Estimated by a model fitted to DFT

Compound, Theory, Remark, Result
cubic CaS (100) grown on monoclinic As2Te3 (100), surrogate r2SCAN+rVV10, -, separation work 0.28 J/m^2
I4/mmm VNi3(112) on I4/mmm Na2HgO2(110), surrogate r2SCAN+rVV10, this method failed a lab check: work of separation, separation work 2.85 J/m^2
TaN (11-20) [P-6m2] grown on hexagonal ZnO (11-20), surrogate r2SCAN+rVV10, this method failed a lab check: work of separation, separation work 2.69 J/m^2
B2 TiRe (110) grown on hexagonal NiSb (10-10), surrogate r2SCAN+rVV10, -, separation work 2.72 J/m^2
P-421m BaS3(001) on I222 Ag2BaSnS4(001), surrogate r2SCAN+rVV10, -, separation work 0.66 J/m^2
CsCl-type PrHg (111) grown on cubic TiIr3 (111), surrogate r2SCAN+rVV10, -, separation work 3.28 J/m^2
TiO2 (101) [I41/amd] grown on β-Ba2TiO4 (10-1), surrogate r2SCAN+rVV10, -, separation work 1.37 J/m^2
Cu (111) in contact with SrF2 (111), surrogate r2SCAN+rVV10, this method failed a lab check: a work of adhesion's change between two substrates, ideal work of separation (W_sep) 0.45 J/m^2
P63/mmc Ti2GaN(0001) on P4/mbm V3B2(110), surrogate r2SCAN+rVV10, -, separation work 5.63 J/m^2
Pm-3m ZrIr3(100) on Pm-3m ZrRu(111), surrogate r2SCAN+rVV10, -, separation work 5.15 J/m^2
fcc Ni (100) grown on chalcopyrite-type CuPN2 (110), surrogate r2SCAN+rVV10, this method failed a lab check: work of separation, separation work 2.98 J/m^2
orthorhombic Hf3AlN (001) grown on rock-salt TbAs (100), surrogate r2SCAN+rVV10, -, separation work 2.04 J/m^2
tetragonal FePt (100) grown on trigonal GeO2 (10-10), surrogate r2SCAN+rVV10, this method failed a lab check: work of separation, separation work 2.41 J/m^2
cubic Mo3Ge (100) grown on tetragonal Ni2B (101), surrogate r2SCAN+rVV10, -, separation work 4.41 J/m^2
Au (111) in contact with YVO4 (110), surrogate r2SCAN+rVV10, this method failed a lab check: a work of adhesion's change between two substrates, ideal work of separation (W_sep) 0.5 J/m^2
orthorhombic V2MoO8 (010) grown on rhombohedral Al2O3 (01-12), surrogate r2SCAN+rVV10, -, separation work 1.11 J/m^2